# Properties predicted by machine learning for possibly hypothetical materials (not first-principles results)

Calculations on tetragonal Ga₂WBa₂ (P4/mbm, No. 127) with ML-r2SCAN meta-GGA yield a rms Fermi velocity of 3.31 ×10⁵ m/s.